CaNNi [P4_2/mmc, no. 131] by ML-r²SCAN, quasi-harmonic to first order -> r2SCAN-calculated average linear thermal expansivity at T = 300 K 8.8 ×10⁻⁶ K⁻¹
AlBa2LiSi2 [Ibam, no. 72] by ML-r²SCAN+rVV10, quasi-harmonic to first order -> r2SCAN-calculated average linear thermal expansivity at T = 300 K 15.3 ×10⁻⁶ K⁻¹
anticotunnite GeMg2 by ML-r2SCAN meta-GGA -> average linear thermal expansion coefficient at 300 K 19.0 ×10⁻⁶ K⁻¹
Ge6Pd7Sc4 [Im-3m, no. 229] by ML-r2SCAN meta-GGA -> average linear thermal expansion coefficient at 300 K 12.9 ×10⁻⁶ K⁻¹
Pb [R-3m, no. 166] by ML-r²SCAN+rVV10, quasi-harmonic to first order -> r2SCAN-calculated average linear thermal expansivity at T = 300 K 19.2 ×10⁻⁶ K⁻¹
Al2GdO6Y [P3m1, no. 156] by ML-r2SCAN meta-GGA -> average linear thermal expansion coefficient at 300 K 7.3 ×10⁻⁶ K⁻¹
C8Pt2Ti9 [I4/mmm, no. 139] by ML-r2SCAN meta-GGA -> average linear thermal expansion coefficient at 300 K 6.6 ×10⁻⁶ K⁻¹
FeTcGa [P3m1] by ML-r²SCAN, quasi-harmonic to first order -> r2SCAN-calculated average linear thermal expansivity at T = 300 K 10.7 ×10⁻⁶ K⁻¹
CN [R3, no. 146] by ML-r²SCAN+rVV10, quasi-harmonic to first order -> r2SCAN-calculated average linear thermal expansivity at T = 300 K 21.5 ×10⁻⁶ K⁻¹
Ru3Zn [P-6m2, no. 187] by ML-r2SCAN meta-GGA -> average linear thermal expansion coefficient at 300 K 9.1 ×10⁻⁶ K⁻¹
IrO8PbSbTiZn [P-1, no. 2] by ML-r²SCAN, quasi-harmonic to first order -> r2SCAN-calculated average linear thermal expansivity at T = 300 K 6.5 ×10⁻⁶ K⁻¹
Mn4Nb9Si [I4/mcm, no. 140] by ML-r²SCAN, quasi-harmonic to first order -> r2SCAN-calculated average linear thermal expansivity at T = 300 K 7.6 ×10⁻⁶ K⁻¹
B6CGeP6 [P-1, no. 2] by ML-r²SCAN+rVV10, quasi-harmonic to first order -> r2SCAN-calculated average linear thermal expansivity at T = 300 K 3.5 ×10⁻⁶ K⁻¹
Ag9Co2Zn2 [I-43m, no. 217] by ML-r²SCAN, quasi-harmonic to first order -> r2SCAN-calculated average linear thermal expansivity at T = 300 K 20.2 ×10⁻⁶ K⁻¹
Hf2NSc3 [P6_3/mmc, no. 194] by ML-r²SCAN, quasi-harmonic to first order -> r2SCAN-calculated average linear thermal expansivity at T = 300 K 7.9 ×10⁻⁶ K⁻¹
Mn3C [Pnma] by ML-r2SCAN meta-GGA -> average linear thermal expansion coefficient at 300 K 12.0 ×10⁻⁶ K⁻¹
TiZn3Zr12 [P4/mmm, no. 123] by ML-r²SCAN, quasi-harmonic to first order -> r2SCAN-calculated average linear thermal expansivity at T = 300 K 8.6 ×10⁻⁶ K⁻¹
ordered Bi2Sn0.25Ge1.75Se5 [P3m1, no. 156] by ML-r²SCAN+rVV10, quasi-harmonic to first order -> r2SCAN-calculated average linear thermal expansivity at T = 300 K 13.9 ×10⁻⁶ K⁻¹
CrMg46Rh3Sr12 [Pmmm, no. 47] by ML-r²SCAN, quasi-harmonic to first order -> r2SCAN-calculated average linear thermal expansivity at T = 300 K 18.5 ×10⁻⁶ K⁻¹
ZnAs2 [I4122] by ML-r²SCAN+rVV10 -> average linear thermal expansion coefficient at 300 K 9.7 ×10⁻⁶ K⁻¹
YAgAu2Zn2 [P-3m1] by ML-r²SCAN, quasi-harmonic to first order -> r2SCAN-calculated average linear thermal expansivity at T = 300 K 17.0 ×10⁻⁶ K⁻¹
AcAs3Cu2P2Sn2 [P-1, no. 2] by ML-r²SCAN, quasi-harmonic to first order -> r2SCAN-calculated average linear thermal expansivity at T = 300 K 10.7 ×10⁻⁶ K⁻¹
BaO6TiY2 [Cmcm, no. 63] by ML-r2SCAN meta-GGA -> average linear thermal expansion coefficient at 300 K 8.7 ×10⁻⁶ K⁻¹
Ba12Ga3In3LaRh [P4/mmm, no. 123] by ML-r²SCAN+rVV10, quasi-harmonic to first order -> r2SCAN-calculated average linear thermal expansivity at T = 300 K 17.3 ×10⁻⁶ K⁻¹